Estimates, from a fitted model

For each compound: ML-estimated fundamental band gap [electron volts]; ML-estimated enthalpy of formation [eV/at.]; ML-estimated bulk modulus [gigapascals]
Sn$_{6}$H$_{2}$S$_{13}$, 2.1 -0.40 25
Ag$_{2}$HgGeS$_{4}$, 1.8 -0.30 55
Y2Zn7SiAs6P2, 0.9 -0.59 71
Ba$_{3}$Sm$_{2}$(VS$_{4}$)$_{4}$, 1.6 -1.55 35
CuCeRbS3, 1.6 -1.61 36
magnesium cadmium telluride Mg$_{2}$CdTe$_{3}$ (space group Cc, no. 9), 2.6 -0.86 39
Fe$_{2}$Si$_{0.95}$Ge$_{0.05}$O$_{4}$, 3.3 -2.17 140
silver copper gallium selenide Ag$_{0.1}$Cu$_{1.122}$Ga$_{5.187}$Se$_{7.591}$, 1.8 -0.69 50